Within ML-r2SCAN, quasi-harmonic to first order, TaSbO4 in Cmc21 is found to have a mean linear thermal expansion at 300 K by r2SCAN of 5.7 10⁻⁶/K. Within ML-r2SCAN, quasi-harmonic to first order, Ca7ZrW4N16 in No. 6 is found to have a mean linear thermal expansion at 300 K by r2SCAN of 7.5 10⁻⁶/K. Sc2Fe in No. 2 was studied in ML-r2SCAN, where its mean linear thermal expansion at 300 K equals 11.0 ppm/K. Within ML-r2SCAN, Hf5Si3 in No. 193 is found to have a mean linear thermal expansion at 300 K of 7.0 ppm/K. K2AgFeF6 in No. 225 was studied in ML-r2SCAN, quasi-harmonic to first order, where its mean linear thermal expansion at 300 K by r2SCAN equals 21.9 10⁻⁶/K. Within ML-r2SCAN, quasi-harmonic to first order, Cs6S in No. 166 is found to have a mean linear thermal expansion at 300 K by r2SCAN of 28.7 10⁻⁶/K. Fe5Si in No. 12 was studied in ML-r2SCAN, quasi-harmonic to first order, where its mean linear thermal expansion at 300 K by r2SCAN equals 11.2 10⁻⁶/K. MnSiZn in No. 63 was studied in ML-r2SCAN, quasi-harmonic to first order, where its mean linear thermal expansion at 300 K by r2SCAN equals 17.3 10⁻⁶/K. Hf8Nb3Ta5Al12 in No. 35 was studied in ML-r2SCAN, quasi-harmonic to first order, where its mean linear thermal expansion at 300 K by r2SCAN equals 7.2 10⁻⁶/K. RbLaN2 in R-3m was studied in ML-r2SCAN, quasi-harmonic to first order, where its mean linear thermal expansion at 300 K by r2SCAN equals 18.8 10⁻⁶/K. SrLi5As2Pd3Rh3 in No. 47 was studied in ML-r2SCAN, quasi-harmonic to first order, where its mean linear thermal expansion at 300 K by r2SCAN equals 16.0 10⁻⁶/K. Within ML-r2SCAN, Mg2TiO4 in No. 12 is found to have a mean linear thermal expansion at 300 K of 10.4 ppm/K. Within ML-r2SCAN, Y2Rh12Ge7 in P-6 is found to have a mean linear thermal expansion at 300 K of 9.3 ppm/K. Within ML-r2SCAN, quasi-harmonic to first order, ScHf2B2 in No. 127 is found to have a mean linear thermal expansion at 300 K by r2SCAN of 6.8 10⁻⁶/K. I5SiB2 in No. 140 was studied in ML-r2SCAN, where its mean linear thermal expansion at 300 K equals 27.0 ppm/K. SiAs4Te7 in No. 164 was studied in ML-r2SCAN, where its mean linear thermal expansion at 300 K equals 19.7 ppm/K. Within ML-r2SCAN, quasi-harmonic to first order, SiGeN4 in Pm is found to have a mean linear thermal expansion at 300 K by r2SCAN of 3.3 10⁻⁶/K. SiRh3 in No. 221 was studied in ML-r2SCAN, where its mean linear thermal expansion at 300 K equals 9.9 ppm/K. Within ML-r2SCAN, La2O2S in No. 164 is found to have a mean linear thermal expansion at 300 K of 9.3 ppm/K. Mg4Zr3N in No. 221 was studied in ML-r2SCAN, where its mean linear thermal expansion at 300 K equals 10.4 ppm/K. Within ML-r2SCAN, quasi-harmonic to first order, SmTm9Bi2Pt2Sn7Ge2TiO42 in C2/m is found to have a mean linear thermal expansion at 300 K by r2SCAN of 8.6 10⁻⁶/K. Within ML-r2SCAN, Al3V5In2 in No. 12 is found to have a mean linear thermal expansion at 300 K of 11.6 ppm/K. Within ML-r2SCAN, C14H8O4 in No. 14 is found to have a mean linear thermal expansion at 300 K of 18.6 ppm/K. Within ML-r2SCAN, Sc2BeNb3C3 in No. 225 is found to have a mean linear thermal expansion at 300 K of 5.9 ppm/K.